high-temperature hexagonal Al₂BaO₄ was studied in ML-HSE06, on the structure from r2SCAN+U, where its electronic dielectric constant equals 2.8.

the (100) tetragonal MoMgO surface [No. 123] was studied in ML-RPBE, where its RPBE-calculated adsorption energy E_ads for CO equals -1.7 eV.

Antimony replacing germanium in tetragonal GeS₂ [No. 142] was studied in ML-HSE (remark: further charges may be stable), where its transition level ε(0/−) measured from the VBM equals 2.0 eV.

Within ML-r2SCAN+rVV10, monoclinic B₁₄H₁₂ZnN₆O₂P₂ [No. 14] is found to have a conduction-band effective mass of 4 m_0.